Calculated results with some random noise added

monoclinic ZrO2, nearest-neighbour pair of one Ge atom in place of a host Zr atom and Ta on the Zr sublattice by approximate HSE06 => binding energy (positive if they attract) (Ge_Zr(0) + Ta_Zr(+1) → Ge_Zr–Ta_Zr(+1)) 0.47 eV
o-HfO2 (space group Pca21), Al_Hf-Y_Hf complex by approximate HSE06 (remark: the host may rearrange around Al_Hf–Y_Hf(+2); the host may rearrange around Al_Hf(+1); the host may rearrange around Y_Hf(+1)) => binding energy for E_F pinned at the host's own trapped hole's level 1.13 eV
rock-salt MgO, B_Mg-F_O pair by approximate HSE06 (remark: B_Mg–F_O can rearrange into a lower defect; some electrons of B_Mg(-2) may be the host's own) => binding energy when E_F lies at the conduction band's bottom 1.91 eV
α-Ge, substitutional N on the Ge sublattice beside substitutional C on the Ge sublattice by approximate HSE06 => binding energy (positive if they attract) (C_Ge(0) + N_Ge(-1) + e⁻ → C_Ge–N_Ge(-2)) 0.76 eV
α-quartz SiO2 (space group P3221), substitutional C on the Si sublattice paired with an O atom at an interstitial site by approximate HSE06 (remark: C_Si–O_i(-2) is lower with its parts further apart) => fixed-charge binding energy for C_Si(0) + O_i(-2) → C_Si–O_i(-2) 0.24 eV
InGaZnO4 (space group P2/m), Sn in place of one In atom paired with the Ga vacancy, an ordered alloy by approximate HSE06 (remark: the host may rearrange around Sn_In–v_Ga(+1); the host may rearrange around v_Ga(0); v_Ga can rearrange into a lower defect) => fixed-charge binding energy for Sn_In(+1) + v_Ga(0) → Sn_In–v_Ga(+1) -0.92 eV
zinc-blende CdTe (space group F-43m), Cl on Te's site next to Ga on Cd's site by approximate HSE06 => binding energy with the Fermi level at the valence band's top -0.33 eV
Si-I, S atom occupying a Si site paired with an O atom at an interstitial site by approximate HSE06 => binding energy (positive if they attract) (Fermi level at mid-gap) 0.67 eV
c-In2O3, nearest-neighbor pair of a Zn atom occupying an In site and W on the In site by approximate HSE06 => binding energy at E_F = mid-gap 1.68 eV
molybdenite (MoS2) (space group P63/mmc), Ta_Mo substitution beside F on the S site by approximate HSE06 => binding energy in the neutral charge state 1.02 eV
beta-Ga2O3 (space group C2/m), calcium replacing a gallium atom paired with a zinc atom occupying a gallium site by approximate HSE06 => stabilization energy of the pair in Ca_Ga(-1) + Zn_Ga(0) → Ca_Ga–Zn_Ga(-1) -0.21 eV
α-CaF2, single Na atom replacing Ca next to one Na atom in place of a host Ca atom by approximate HSE06 => binding energy (positive if they attract) (Na_Ca(-1) + Na_Ca(-1) → Na_Ca–Na_Ca(-2)) -0.1 eV
HfZrO4 (space group Pc), O vacancy next to a single Ga atom replacing Hf, an ordered alloy by approximate HSE06 => binding energy in the neutral charge state 3.41 eV
α-GaN, Fe on the Ga sublattice and a single Si atom replacing Ga on neighbouring sites by approximate HSE06 => neutral-state association energy 1.14 eV
C (space group Fd-3m), As-on-C substitution directly beside Be on the C sublattice by approximate HSE06 => binding energy evaluated at the conduction band's bottom 2.07 eV
4H-SiC, nearest-neighbour pair of Ge at a site normally held by Si and the F_i defect by approximate HSE06 => binding energy for Ge_Si(0) + F_i(+1) → Ge_Si–F_i(+1) -0.46 eV